- ZnMg15O16 (P3m1): ML-r2SCAN meta-GGA modulus of rigidity 105 GPa
- Co4Li6ZrSi2 (P6/mmm): ML-r2SCAN meta-GGA modulus of rigidity 49 GPa